crystal; space group; functional; result
Sc2MnAg35Se5; Pbcm, #57; ML-r²SCAN; largest sphere-integrated spin magnetisation 4.2 Bohr magnetons
Pb7Br2F12; P-6, #174; ML-r2SCAN shifted to the HSE06 gap; Abbe value 29